Task: estimate the ML model of the study of a defect (r2SCAN, against HSE06's band edges) result for an I substitutional on Te (I_Te) in Si4Te5Se3 [I-4c2] (remark: further charges may be stable).
Answer: defect formation energy E_f (E_F at midgap, most favorable chemical potentials) 1.6 eV

Q: What does ML-DFT-r2SCAN give for the (010) surface of BaSr2S6 [Cm]?
A: The IP is 4.3 eV.